Neural-network predictions for known or invented materials (not calculations)

At the ML-r2SCAN level, B16Co2Fe3La3 [P-1, #2] shows a universal anisotropy index A^U of 0.148. At the ML-r2SCAN level, AsCaO6Sb [P312, #149] shows a Debye temperature from the first moment of the phonon density of states of 791 K. According to ML-r2SCAN, CCrIrV [Imma, #74] has a charge-current spin polarization Pj of -5 %. At the ML-r2SCAN + SOC level, Br2CdFNa [P21/m, #11] shows a r2SCAN gap with SOC of 3.55 eV. According to ML-r2SCAN+U, Cr9O14 [R32, #155] has a normalized volume derivative of the magnetic moment, (V/M)(dM/dV) of 0.29. At the ML-r2SCAN level, Ba2Y2O5 [C2/m] (at 300 K) shows a κL,c of 4.1 W/mK. At the ML-r2SCAN level, Cu2InGa2 [P4/mbm] shows an interband part of Im ε(ω) at a photon energy of 1.5 eV of 52.1. At the ML-HSE06 level, LiLaAuZn [F-43m] shows an estimated SOC-corrected band gap of 0.02 eV.